Estimates, from a fitted model

Columns: ML-estimated Young's modulus [GPa]; ML-estimated fusion temperature [K]; ML-estimated linear thermal expansion coefficient [ppm/K]
ZrGe 192 2258 9.9
Nd0.97Gd0.03 (Fm-3m) 41.2 1225 12.9
Re2Nb3C4N (Fm-3m) 501 2576 6.0
CaGdSbO 84 1993 14.2
Ti5.061Al0.1166Zn0.4664Si2.356 220 2030 10.6
In2BeO4 196 2098 8.1
F0.1Ti0.9 137 1651 10.0
CNi2Si 224 1380 10.5
NbCuSb 149 1473 11.4
ordered Ca0.8Ba0.2S0.8Se0.2 86 2235 13.8
KNPb 48.3 873 22.3
NbCrS4 78 1417 10.7
HgMo3O7 128 1451 8.5
Sm2In9Ru5 (I4/mmm) 131 1434 12.2
Ca0.58La0.42CrGe3 125 1301 15.3
NdMn1.35Co0.65Si2 (I4/mmm) 185 1715 11.5